Calculated results with some random noise added

Task: estimate the approximate HSE result for Si on C's site next to interstitial N in 4H-SiC [P63mc] (remark: Si_C–N_i can rearrange into a lower defect; N_i can rearrange into a lower defect).
Answer: E$_{b}$ for Si$_\text{C}^{×}$ + N$_\text{i}^{•}$ → (Si$_\text{C}$–N$_\text{i}$)$^{•}$ (positive if bound) 1.28 eV

Task: estimate the approximate HSE result for the (C$_\text{Si}$ + C$_\text{Si}$) complex in beta-silicon nitride.
Answer: E$_{b}$ for C$_\text{Si}$′′ + C$_\text{Si}^{×}$ → (C$_\text{Si}$–C$_\text{Si}$)′′ (positive if bound) 2.07 eV

Q: What does approximate HSE give for the (Ge$_\text{Al}$ + Ge$_\text{Al}$) complex in sapphire (alumina)?
A: The E$_{b}$ for Ge$_\text{Al}$′ + Ge$_\text{Al}$′ → (Ge$_\text{Al}$–Ge$_\text{Al}$)′′ (positive if bound) is -0.29 eV.

Task: estimate the approximate HSE result for the (Ca$_\text{Hf}$ + W$_\text{Hf}$) complex in baddeleyite-type hafnium oxide (remark: the host may rearrange around Ca_Hf–W_Hf(+3); the host may rearrange around Ca_Hf(0)).
Answer: E$_{b}$ for Ca$_\text{Hf}^{×}$ + W$_\text{Hf}^{••}$ + h⁺ → (Ca$_\text{Hf}$–W$_\text{Hf}$)$^{•••}$ (positive if bound) 0.64 eV